Estimated by a model fitted to DFT

Within estimated r2SCAN+rVV10, Co(0001) (P6<sub>3</sub>/mmc) on a TbZn(110) (Pm-3m) substrate is found to have a work of separation W<sub>sep</sub> of 3.4 J/m^2.
Within estimated r2SCAN+rVV10, KErS<sub>2</sub>(10-11) (R-3m) on a SrMg<sub>2</sub>As<sub>2</sub>(0001) (P-3m1) substrate is found to have a work of separation W<sub>sep</sub> of 0.5 J/m^2.
Within estimated r2SCAN+rVV10, Fd-3m Si(111) on P-3m1 Sm2O2S(0001) is found to have a work of separation W<sub>sep</sub> of 1.7 J/m^2.
Im-3m Li(110) on Fd-3m Ti2C(110) was studied in estimated r2SCAN+rVV10, where its work of separation W<sub>sep</sub> equals 2.6 J/m^2.
ZrW<sub>2</sub>(100) (Fd-3m) on a LaSb(100) (Fm-3m) substrate was studied in estimated r2SCAN+rVV10, where its work of separation W<sub>sep</sub> equals 2.4 J/m^2.
Within estimated r2SCAN+rVV10, NaBr(100) (Fm-3m) on a Ca<sub>2</sub>Si(100) (Pnma) substrate is found to have a work of separation W<sub>sep</sub> of 0.4 J/m^2.
MgB<sub>2</sub>(0001) (P6/mmm) on a Na(111) (Im-3m) substrate was studied in estimated r2SCAN+rVV10, where its work of separation W<sub>sep</sub> equals 1.9 J/m^2.
Within estimated r2SCAN+rVV10, Sr<sub>2</sub>Ge(001) (Pnma) on a Pr<sub>2</sub>O<sub>2</sub>S(01-11) (P-3m1) substrate is found to have a work of separation W<sub>sep</sub> of 0.7 J/m^2.
the Os(0001)/ilmenite-type MgTiO<sub>3</sub>(10−14) interface was studied in estimated r2SCAN+rVV10 (remark: this method failed a lab check: a work of adhesion's change between two substrates), where its work of separation W<sub>sep</sub> equals 1.4 J/m^2.
DyH<sub>2</sub>(111) (Fm-3m) on a PbSb<sub>2</sub>O<sub>6</sub>(11-20) (P-31m) substrate was studied in estimated r2SCAN+rVV10 (remark: this method failed a lab check: work of separation), where its work of separation W<sub>sep</sub> equals 2.9 J/m^2.
RbAu(110) (Pm-3m) on a CuI(100) (F-43m) substrate was studied in estimated r2SCAN+rVV10, where its work of separation W<sub>sep</sub> equals 0.7 J/m^2.
Ti<sub>3</sub>B<sub>4</sub>(001) (Immm) on an YSi<sub>2</sub>(10-10) (P6/mmm) substrate was studied in estimated r2SCAN+rVV10, where its work of separation W<sub>sep</sub> equals 3 J/m^2.
Within estimated r2SCAN+rVV10, Al<sub>5</sub>C<sub>3</sub>N(0001) (P6<sub>3</sub>/mmc) on a CaBr<sub>2</sub>(010) (Pnnm) substrate is found to have a work of separation W<sub>sep</sub> of 0.2 J/m^2.
Within estimated r2SCAN+rVV10, Re(10-10) (P6<sub>3</sub>/mmc) on an YGe<sub>3</sub>(001) (Cmcm) substrate is found to have a work of separation W<sub>sep</sub> of 3.4 J/m^2.
Within estimated r2SCAN+rVV10, Cs<sub>2</sub>PbCl<sub>6</sub>(110) (Fm-3m) on a ZrCoBi(110) (F-43m) substrate is found to have a work of separation W<sub>sep</sub> of 1.9 J/m^2.
LaPt<sub>2</sub>(111) (Fd-3m) on a Sc<sub>3</sub>InN(111) (Pm-3m) substrate was studied in estimated r2SCAN+rVV10, where its work of separation W<sub>sep</sub> equals 2.9 J/m^2.